According to ML-r2SCAN and HSE06, Ta₃AlN₆ [No. 146] has a total (electronic + ionic) dielectric constant of 57.7.
According to ML-r2SCAN and r2SCAN+rVV10, HgZn3Se4 [P-43m] has a total (electronic + ionic) dielectric constant of 12.0.